Machine-learning estimates, not calculations

YZn(111) [Pm-3m] on top of CdS(110) [F-43m]
functional: ML-r2SCAN+rVV10
remark: this method failed a lab check: work of separation
ideal work of separation (W_sep): 2.06 J m⁻²

V3Sn(100) [Pm-3n] on top of BaS(100) [Fm-3m]
functional: ML-r2SCAN+rVV10
remark: this method failed a lab check: work of separation
ideal work of separation (W_sep): 0.94 J m⁻²

WN(10-10) [P-6m2] on top of Pr2O2Te(101) [I4/mmm]
functional: ML-r2SCAN+rVV10
remark: this method failed a lab check: work of separation
ideal work of separation (W_sep): 0.88 J m⁻²

film of Pd(001) on Ti-terminated Ti2SnC(0001) (211 MAX type)
functional: ML-r2SCAN+rVV10
remark: this method has passed no lab check, and failed one on pairs that react
separation work: 5.62 J m⁻²